Surrogate-model predictions for materials that may not exist (not simulated directly)

Formula  Space group  System  Functional  Median group velocity v_g of the heat carriers [km s⁻¹]
BaSrCuBi  F-43m, No. 216  at 300 kelvin  ML-r2SCAN+rVV10  1.45